# Output of a DFT surrogate (not calculations)

[ML-r²SCAN+rVV10] Sc7Pb2N6 (P-6m2, no. 187): σ_abs/V for a small spherical nanoparticle in water at λ = 700–1350 nm = 8.1 μm²/μm³
[ML-r2SCAN meta-GGA] As4PS3 (Cmmm, no. 65): σ_abs/V for a small spherical nanoparticle in water at λ = 700–1350 nm = 4.4 μm²/μm³
[ML-r2SCAN meta-GGA] Rh4Cu3La2 (Fmm2, no. 42): σ_abs/V for a small spherical nanoparticle in water at λ = 700–1350 nm = 3.7 μm²/μm³
[ML-r2SCAN meta-GGA] Cu11NiTi (C2/m, no. 12): σ_abs/V for a small spherical nanoparticle in water at λ = 700–1350 nm = 3.5 μm²/μm³
[ML-r2SCAN meta-GGA] Al3Ir4ScSr2 (P-4m2, no. 115): σ_abs/V for a small spherical nanoparticle in water at λ = 700–1350 nm = 5.6 μm²/μm³
[ML-r2SCAN meta-GGA] Ca12Zn3NiBi16 (P-3): σ_abs/V for a small spherical nanoparticle in water at λ = 700–1350 nm = 5.5 μm²/μm³
[ML-r2SCAN meta-GGA] AlCuNiSr (R3m, no. 160): σ_abs/V for a small spherical nanoparticle in water at λ = 700–1350 nm = 6.4 μm²/μm³
[ML-r2SCAN meta-GGA] Ga2PtRuCo2Ni2 (P-4m2, no. 115): σ_abs/V for a small spherical nanoparticle in water at λ = 700–1350 nm = 4.3 μm²/μm³
[ML-r2SCAN meta-GGA] Ga3LaSr12N2 (I-4, no. 82): σ_abs/V for a small spherical nanoparticle in water at λ = 700–1350 nm = 9 μm²/μm³
[ML-r2SCAN meta-GGA] La5RhAu2 (P4/m): σ_abs/V for a small spherical nanoparticle in water at λ = 700–1350 nm = 4.8 μm²/μm³
[ML-r2SCAN meta-GGA] LaSc2 (P63/mmc): σ_abs/V for a small spherical nanoparticle in water at λ = 700–1350 nm = 4.2 μm²/μm³
[ML-r2SCAN meta-GGA] Er16MgCu8Ni7 (Amm2): σ_abs/V for a small spherical nanoparticle in water at λ = 700–1350 nm = 5.5 μm²/μm³
[ML-r²SCAN+rVV10] BiNiSr (P-6m2, no. 187): σ_abs/V for a small spherical nanoparticle in water at λ = 700–1350 nm = 9 μm²/μm³
[ML-r2SCAN meta-GGA] Ta3AlTe2Pd8S6 (C2/m, no. 12): σ_abs/V for a small spherical nanoparticle in water at λ = 700–1350 nm = 5.3 μm²/μm³
[ML-r2SCAN meta-GGA] YNb4GaCo3Sb (R3m): σ_abs/V for a small spherical nanoparticle in water at λ = 700–1350 nm = 3.1 μm²/μm³
[ML-r2SCAN meta-GGA] Al6Ru (Cmcm, no. 63): σ_abs/V for a small spherical nanoparticle in water at λ = 700–1350 nm = 3.2 μm²/μm³
[ML-r2SCAN meta-GGA] ZnPt2Sc (F-43m, no. 216): σ_abs/V for a small spherical nanoparticle in water at λ = 700–1350 nm = 3.6 μm²/μm³
[ML-r2SCAN meta-GGA] Mo26Sb (R-3m, no. 166): σ_abs/V for a small spherical nanoparticle in water at λ = 700–1350 nm = 3.3 μm²/μm³
[ML-r2SCAN meta-GGA] Sc2Rh (Fd-3m): σ_abs/V for a small spherical nanoparticle in water at λ = 700–1350 nm = 4.9 μm²/μm³
[ML-r2SCAN meta-GGA] Ga6AgY (P4/mmm, no. 123): σ_abs/V for a small spherical nanoparticle in water at λ = 700–1350 nm = 3.6 μm²/μm³
[ML-r2SCAN meta-GGA] Zn11MnHf (P4/n, no. 85): σ_abs/V for a small spherical nanoparticle in water at λ = 700–1350 nm = 3.8 μm²/μm³
[ML-r2SCAN meta-GGA] ZnIr7 (I4/mmm, no. 139): σ_abs/V for a small spherical nanoparticle in water at λ = 700–1350 nm = 2.0 μm²/μm³
[ML-r2SCAN meta-GGA] PdRhRuFe (Fm-3m, no. 225): σ_abs/V for a small spherical nanoparticle in water at λ = 700–1350 nm = 2.1 μm²/μm³
[ML-r2SCAN meta-GGA] La2Co3Ag (R-3m): σ_abs/V for a small spherical nanoparticle in water at λ = 700–1350 nm = 4.1 μm²/μm³
[ML-r2SCAN meta-GGA] ZnPd3In3 (R-3m, no. 166): σ_abs/V for a small spherical nanoparticle in water at λ = 700–1350 nm = 2.8 μm²/μm³
[ML-r2SCAN meta-GGA] SrZn2 (P4332): σ_abs/V for a small spherical nanoparticle in water at λ = 700–1350 nm = 4.8 μm²/μm³
[ML-r2SCAN meta-GGA] In4AuPdGa2 (Amm2, no. 38): σ_abs/V for a small spherical nanoparticle in water at λ = 700–1350 nm = 2.4 μm²/μm³
[ML-r2SCAN meta-GGA] Ni2HfLaB2N2 (P4mm, no. 99): σ_abs/V for a small spherical nanoparticle in water at λ = 700–1350 nm = 10 μm²/μm³
[ML-r²SCAN+rVV10] YScBiP2 (P4/mmm): σ_abs/V for a small spherical nanoparticle in water at λ = 700–1350 nm = 7.6 μm²/μm³
[ML-r2SCAN meta-GGA] Pt5Rh5Mo2 (P2_12_12, no. 18): σ_abs/V for a small spherical nanoparticle in water at λ = 700–1350 nm = 2.1 μm²/μm³
[ML-r2SCAN meta-GGA] AlCuIrTi (F-43m, no. 216): σ_abs/V for a small spherical nanoparticle in water at λ = 700–1350 nm = 4.3 μm²/μm³
[ML-r2SCAN meta-GGA] ordered Zr0.5Ti0.5 (P2_1/m, no. 11): σ_abs/V for a small spherical nanoparticle in water at λ = 700–1350 nm = 3.7 μm²/μm³